Estimated by a model fitted to DFT

estimated HSE06 predicts that the complex formed by a fluorine-for-tellurium substitution and a fluorine-for-tellurium substitution (F_Te–F_Te) in zinc telluride (ZnTe) (remark: shallow levels aren't counted) has a (0/2-) thermodynamic transition level above the valence band edge of 1.94 eV.
ML-HSE06 predicts that the complex formed by palladium at a substitutional site and palladium at a substitutional site (Pd_Si–Pd_Si) in elemental silicon (Si) has a complex binding energy (positive = bound) for Pd_Si (q = +1) + Pd_Si (q = +1) → (Pd_Si–Pd_Si) (q = +2) of 0.89 eV.
surrogate HSE06 gives K on Al's site next to interstitial Cu in alpha-Al2O3 in R-3c (remark: shallow levels aren't counted) a (3+/2+) thermodynamic transition level below the conduction band edge of 7.51 eV.
ML-r2SCAN predicts that diffusion of interstitial nickel in rutile titania in P4₂/mnm (q=+3) has a migration barrier of 0.96 eV.